Values estimated by a neural network for materials that may not exist (not calculations)

an ML model of a dielectric-dependent hybrid+SOC run on SrTiO3/CaSnO3 heterojunction on KTaO3(001) (remark: this method failed a lab check) finished: valence band step from CaSnO3 to SrTiO3 = 1.09 eV